Surrogate-model predictions

1. zinc-blende GaAs, Ba in place of one Ga atom paired with substitutional Ga on the As sublattice: ML-predicted HSE06 (remark: shallow levels aren't counted) location of ε(0/-1) above the valence band edge 0.54 eV
2. zinc-blende AlAs (F-43m), extra, interstitial Co atom beside B on the Al site: ML-estimated HSE06 (remark: shallow levels aren't counted) charge transition level (+1/0) below the conduction band minimum 0.22 eV
3. periclase (MgO), Be_i-Cr_i pair: ML-estimated HSE06 binding energy (attraction positive) for Be_i(+2) + Cr_i(+3) → Be_i–Cr_i(+5) -1.8 eV
4. monoclinic HfO2, interstitial Cr next to interstitial Mn: ML-HSE06 fixed-charge binding energy (q = +5) -0.86 eV